Estimates for ideal, clean interfaces

Task: estimate the ML-estimated r2SCAN+rVV10 result for C2/m BiSe2(100) on Pnma LaYO3(001).
Answer: interfacial work of separation 1.22 J m⁻²

Q: What does ML-estimated r2SCAN+rVV10 give for the Rb2PtCl6 (111)/rhombohedral InSe (0001) interface?
A: The interfacial work of separation is 0.24 J m⁻².

Q: What does ML-estimated r2SCAN+rVV10 give for Cmcm TaB(001) on R-3m Bi(0001)?
A: The interfacial work of separation is 1.64 J m⁻².

Task: estimate the ML-estimated r2SCAN+rVV10 result for the LuRh2 (110)/Ti2O (0001) interface.
Answer: interfacial work of separation 5.29 J m⁻²

Q: What does ML-estimated r2SCAN+rVV10 give for the TiH2 (101)/t-HfO2 (101) interface (remark: this method failed a lab check: work of separation)?
A: The interfacial work of separation is 1.06 J m⁻².

Task: estimate the ML-estimated r2SCAN+rVV10 result for the BiOF (001)/LaN (100) interface.
Answer: interfacial work of separation 1.21 J m⁻²

Q: What does ML-estimated r2SCAN+rVV10 give for the TbPO4 (110)/SrTe (100) interface?
A: The interfacial work of separation is 0.49 J m⁻².

Task: estimate the ML-estimated r2SCAN+rVV10 result for the WSi2 (110)/KHoS2 (10-14) interface (remark: this method failed a lab check: work of separation).
Answer: interfacial work of separation 1.14 J m⁻²

Task: estimate the ML-estimated r2SCAN+rVV10 result for Pm-3n Nb3Au(100) on Immm Nb3B4(001).
Answer: interfacial work of separation 4.6 J m⁻²

Task: estimate the ML-estimated r2SCAN+rVV10 result for P4/mbm Mo3B2(100) on Fm-3m SrS(100) (remark: this method failed a lab check: work of separation).
Answer: interfacial work of separation 1.62 J m⁻²

Q: What does ML-estimated r2SCAN+rVV10 give for the Pt (100)/AlSb (110) interface (remark: this method failed a lab check: work of separation)?
A: The interfacial work of separation is 3.55 J m⁻².

Task: estimate the ML-estimated r2SCAN+rVV10 result for the WC (10-10)/CuS (0001) interface.
Answer: interfacial work of separation 2.25 J m⁻²

Task: estimate the ML-estimated r2SCAN+rVV10 result for the Hf3Ge (100)/Pd (100) interface.
Answer: interfacial work of separation 5.15 J m⁻²

Q: What does ML-estimated r2SCAN+rVV10 give for the Y3Ge5 (001)/Co2MnSn (100) interface?
A: The interfacial work of separation is 3.94 J m⁻².

Q: What does ML-estimated r2SCAN+rVV10 give for Fd-3m LaRh2(100) on P63/mcm Hf5Ge3(10-10)?
A: The interfacial work of separation is 3.76 J m⁻².

Q: What does ML-estimated r2SCAN+rVV10 give for the CaHBr (001)/CuGaO2 (01-12) interface?
A: The interfacial work of separation is 0.29 J m⁻².